VTaP (Pnma) / ML-r2SCAN / elastic constant (C66): 167 GPa
Sr7Br2F12 (P-6) / ML-r2SCAN / size of hydrostatic d: 0.1 pC/N
GaCu4P10 (R3m) / ML-r2SCAN / transverse sound speed: 3.4 km/s
Rh3Sr2O (R-3m) / ML-r2SCAN / resistivity times mean free path along best axis: 13 ×10⁻¹⁶ Ω m²
CoIrIn2 (P4/mmm) / ML-r2SCAN / log moment slope with log volume: 1.6
Ca2BeF6 (P42/mnm) / ML-r2SCAN+U and HSE06 / refractive index: 1.38
Ga2MoInSe6 (Cm) / ML-r2SCAN+rVV10 / Young's modulus: 52 GPa
RbLi2Sb (Fm-3m), at 300 K / ML-r2SCAN / frequency below which heat is carried (90%): 95 cm-1
La2Pt6Ge3 (R-3c) / ML-r2SCAN / states at Fermi level: 0.49 per eV per atom
GaZnTe2 (Pm) / ML-r2SCAN+rVV10 shifted to the HSE06 gap / birefringence at long wavelengths: 0.17
Sn2Ca2As3P (C2), for T = 300 K / ML-r2SCAN+rVV10 / frequency below which heat is carried (50%): 36 cm-1
Mn6Al2Si21Rh3 (P4_222) / ML-r2SCAN / net moment: 0.00 μB/atom